These calculated values have been blurred a little, so none is exact

Calculations on the complex formed by a silicon-on-gallium substitution and arsenic on the gallium site in gallium arsenide with approximate hybrid DFT (HSE06) yield an E<sub>b</sub> (Fermi energy at the valence band edge, positive = bound) of -0.66 eV.

With approximate hybrid DFT (HSE06), we obtain for the complex formed by a phosphorus-on-silicon substitution and a gallium-on-silicon substitution in low quartz (silica) an E<sub>b</sub> (Ga<sub>Si</sub><sup>-1</sup> + P<sub>Si</sub><sup>+1</sup> ⇌ (Ga<sub>Si</sub>-P<sub>Si</sub>)<sup>0</sup>, positive = bound) of 1.75 eV.